ML-r2SCAN gives Hf12Si4Ag3P8 [Amm2, No. 38] a total DOS at the Fermi energy calculated with SOC of 0.30 per eV per atom.

ML-r2SCAN+rVV10 shifted to the HSE06 gap predicts that Bi3S4Cl [P21/m] has a n(589 nm) of 3.6.

ML-r2SCAN+rVV10 gives La4SnAuSe2 [P2/m] an imaginary part of the interband dielectric function at 1.25 eV of 16.

ML-r2SCAN and r2SCAN+rVV10 gives HgZn2Si3As6 [Pna2_1, No. 33] an ωLO,max of 419 cm-1.